Estimated by a model fitted to DFT

tetragonal TiGa3(112) on pyrochlore Bi2Ir2O7(100) by estimated r2SCAN+rVV10 -> interfacial work of separation 2.78 J m⁻²
Pm-3n Nb3Te(111) on P-3m1 Ge2Sb2Te5(0001) by estimated r2SCAN+rVV10 (remark: this method failed a lab check: work of separation) -> interfacial work of separation 2.49 J m⁻²
monoclinic ZrS3(001) on monoclinic TaON(100) by estimated r2SCAN+rVV10 -> interfacial work of separation 0.31 J m⁻²
P63/mmc MnSb(10-10) on Pnma GeSe(100) by estimated r2SCAN+rVV10 (remark: this method failed a lab check: work of separation) -> interfacial work of separation 0.38 J m⁻²
Pm-3m BaNbO3(110) on P-3m1 CaZn2P2(0001) by estimated r2SCAN+rVV10 (remark: this method failed a lab check: work of separation) -> interfacial work of separation 0.74 J m⁻²
trigonal SnS2(0001) on tetragonal PbTiO3(210) by estimated r2SCAN+rVV10 -> interfacial work of separation 0.34 J m⁻²
tetragonal TaP(101) on L21 Co2FeAl(111) by estimated r2SCAN+rVV10 -> interfacial work of separation 4.14 J m⁻²
Ca(111)/LaScO3(010) stack by estimated r2SCAN+rVV10 (remark: this method failed a lab check: a work of adhesion's change between two substrates) -> interfacial work of separation 1.82 J m⁻²
cubic SrPd2(111) on rhombohedral AgScO2(0001) by estimated r2SCAN+rVV10 (remark: this method failed a lab check: work of separation) -> interfacial work of separation 3.35 J m⁻²
P63mc Ru7B3(0001) on Pmmn RuB2(001) by estimated r2SCAN+rVV10 -> interfacial work of separation 4.23 J m⁻²
R-3m BaTiF6(10-10) on Fm-3m KI(110) by estimated r2SCAN+rVV10 -> interfacial work of separation 0.37 J m⁻²
tetragonal TaO2(100) on monoclinic MgWO4(110) by estimated r2SCAN+rVV10 (remark: this method failed a lab check: work of separation) -> interfacial work of separation 1.47 J m⁻²
P6/mmm YGa2(10-11) on Pnma CaH2(011) by estimated r2SCAN+rVV10 (remark: this method failed a lab check: work of separation) -> interfacial work of separation 1.28 J m⁻²
orthorhombic Rh2S3(100) on hexagonal SrAgP(10-10) by estimated r2SCAN+rVV10 -> interfacial work of separation 1.16 J m⁻²
cubic ScAl3(100) on tetragonal Ni2B(101) by estimated r2SCAN+rVV10 -> interfacial work of separation 4.1 J m⁻²
TiSi2-type RuAl2(001) on orthorhombic InS(100) by estimated r2SCAN+rVV10 -> interfacial work of separation 1.12 J m⁻²
I41/a SrMoO4(001) on Pnma NdScO3(100) by estimated r2SCAN+rVV10 -> interfacial work of separation 1.27 J m⁻²
Rh(001)/TaN-terminated Ta2N(10−11) stack by estimated r2SCAN+rVV10 (remark: this method has passed no lab check, and failed one on pairs that react) -> interfacial work of separation 4.17 J m⁻²
Zn(0001) on SiO2(0001) (quartz structure) by estimated r2SCAN+rVV10 (remark: this method failed a lab check: a work of adhesion's change between two substrates) -> interfacial work of separation 0.21 J m⁻²
Fddd TiGe2(111) on R-3c Al2O3(0001) by estimated r2SCAN+rVV10 (remark: this method failed a lab check: work of separation) -> interfacial work of separation 0.68 J m⁻²
rhombohedral Bi(01-12) on cubic TaC(100) by estimated r2SCAN+rVV10 -> interfacial work of separation 0.95 J m⁻²
tetragonal ZrH2(112) on orthorhombic SrZrO3(001) by estimated r2SCAN+rVV10 (remark: this method failed a lab check: work of separation) -> interfacial work of separation 1.99 J m⁻²
C15 ZrW2(110) on cubic ZrIr3(100) by estimated r2SCAN+rVV10 -> interfacial work of separation 6.18 J m⁻²
skutterudite IrAs3(110) on cuprite Cu2O(110) by estimated r2SCAN+rVV10 -> interfacial work of separation 1.67 J m⁻²